According to ML-r²SCAN+rVV10 with HSE06 band edges, a tellurium monovacancy (VTe) in AlScTe₃ [R3m] (remark: further charges may be stable) has an E(0/+1) - E_VBM of 0.6 eV.
At the ML-r²SCAN+rVV10 with HSE06 band edges level, an indium monovacancy (VIn) in NaInOS [Cc] (remark: further charges may be stable) shows an E(0/+1) - E_VBM of 1.3 eV.
According to ML-r²SCAN with HSE06 band edges, interstitial tantalum (Taᵢ) in RbK₃Ta₄O₁₂ [P4/mmm] (remark: further charges may be stable) has an E(0/+1) - E_VBM of 3.3 eV.
According to ML-DFT-HSE06, a silicon-on-aluminum substitution (SiAl) in ordered Ga₀.₂₅Al₀.₇₅N [Pm] (remark: further charges may be stable) has an E(0/+1) - E_VBM of 4.9 eV.
According to ML-DFT-HSE06, F on Se's site in YPSe3S [P-1] (remark: further charges may be stable) has an E(0/+1) - E_VBM of 1.0 eV.
According to ML-DFT-HSE06, antisite barium on the silver sublattice (BaAg) in Ba₂Si₅Ag₈O₁₆ [C2/c] (remark: further charges may be stable) has an E(0/+1) - E_VBM of 2.5 eV.
At the ML-r²SCAN with HSE06 band edges level, a gadolinium-on-lead substitution (GdPb) in PZT 75/25 (Pb₄Zr₃TiO₁₂) [P1] (remark: further charges may be stable; 4f levels left out) shows an E(0/+1) - E_VBM of 3.2 eV.
At the ML-DD-RSH-CAM level, hydrogen at an interstitial site (Hᵢ) in ordered WSe₀.₅S₁.₅ [P-1] (remark: further charges may be stable) shows an E(0/+1) - E_VBM of 1.1 eV.